Source of all values: a machine-learned model estimating the named method's output, not calculations or measurements. Some random noise has been added.

ML-predicted HSE06 | the C–Te complex (CO–TeO) in rutile stannic oxide (P4$_{2}$/mnm) | binding energy (positive if they attract) (between neutral defects) | 1.9 eV
For a system consisting of an interface holding N at a coverage of 2/3 ML between NiAl (110) and Ta2C (01-11) (remark: this method has passed no lab check, and failed one on pairs that react), the ML-predicted r2SCAN+rVV10 relaxed separation energy per unit area is 2.23 J m-2.
The value we adopt for the ML-predicted HSE06 binding energy Eb (positive means attraction) for neutral pair from neutral constituents of Se on O's site next to interstitial Fe in wurtzite BeO (P63mc) is about 0.33 eV.
In the ML-predicted HSE06 description of the hafnium-manganese pair (Hf_{i}–Mn_{i}) in zinc-blende SiGe (F-43m, chemically ordered alloy), the binding energy Eb for neutral pair from neutral constituents (isolated defects minus complex) is 1.5 eV.
The ML-predicted r2SCAN+rVV10 functional places the relaxed film-substrate work of separation for TiN (001) on C-terminated W2C (110) with 11.3 atoms/nm² of F trapped beneath the film (remark: this method has passed no lab check, and failed one on pairs that react) at 2.0 J m-2.
As for a vacancy–Sb defect pair (VF–SbF) in cubic calcium fluoride, the E$_{b}$ (neutral pair from neutral constituents, positive = bound) with ML-predicted HSE06 comes out at 3.2 eV.
Within ML-predicted HSE06, the E_b (neutral pair from neutral constituents, positive if bound) for the complex formed by boron at an interstitial site and the titanium vacancy (B(i)–V(Ti)) in rutile (titanium(IV) oxide) comes to 6.56 eV.
The predicted association energy (positive = bound) for neutral defects for a pair made of an interstitial Ni atom and O-site Si in monoclinic hafnium oxide, using ML-predicted HSE06, is 2.9 eV.
When the S_Si substitutional defect at the Y3Ge5/Si (111) interface (remark: an idealized interface) is treated with ML-predicted r2SCAN, the minimum segregation energy (interface minus semiconductor interior, at the most favourable site) is -1.3 eV.
The value we adopt for the ML-predicted HSE06 association energy (neutral defects, energy released on pairing) of a Be–Br defect pair (Be_Si–Br_C) in 3C-silicon carbide (F-43m, No. 216) is 4.9 eV.
For the Ag_{Ge}–Ni_{Si} pair in zincblende GeSi (F-43m, #216, an ordered alloy), we find the ML-predicted HSE06 binding energy (positive if they attract) (between neutral defects) to be 0.35 eV.
Checked the ML-predicted HSE06 complex binding energy (neutral defects, positive if bound) for the O–Nb complex (O_Te–Nb_i) in cubic ZnTe and got 1.68 eV.
The ML-predicted r2SCAN bulk-to-interface transfer energy (dopant energy at the best interface site minus that in the semiconductor) for an interface between Sr and Ge (001) containing interstitial Co (remark: an idealized interface) is -1.4 eV.
When Rh (111) bonded to corundum-structured Al2O3 (0001) with 1/2 ML of Ti in between (remark: not checked against measurements) is treated with ML-predicted r2SCAN, the relaxed film-substrate work of separation is 2.20 J m-2.
[ML-predicted r2SCAN] The dopant segregation energy (best interface site relative to the semiconductor interior, negative if the interface is preferred) for substitutional N on the Si site at the Si (001) face beneath a layer of V3Ge (relaxed from COD 1538974) (remark: an idealized interface) is -3.7 eV.
For the interface segregation energy for the B_Si substitutional defect placed at the La-on-Si (110) interface (remark: an idealized interface), the ML-predicted r2SCAN value is -0.65 eV.
Our ML-predicted r2SCAN estimate of the dopant segregation energy (positive if the dopant prefers the semiconductor interior to every interface site) for Sb on a host lattice site at the plane of contact between C49-TiSi2 and Ge (110) (remark: an idealized interface) is -1.47 eV.
The predicted relaxed interfacial work of separation for the Bi (0001)/Ti-terminated Ti2AlN (0001) boundary decorated with 4.1 atoms of H per square nanometre (remark: this method has passed no lab check, and failed one on pairs that react), using ML-predicted r2SCAN+rVV10, is about 1.6 J m-2.
